# Output of a DFT surrogate for possibly hypothetical materials (not first-principles results)

[ML-r²SCAN] Mg2Pd4PbBi in R-3m: volume-specific absorption cross-section σ_abs/V of a small sphere in H₂O (700–1350 nm) = 7.59 μm²/μm³
[ML-r²SCAN] ThZnGa₄ in Cmcm, #63: volume-specific absorption cross-section σ_abs/V of a small sphere in H₂O (700–1350 nm) = 2.78 μm²/μm³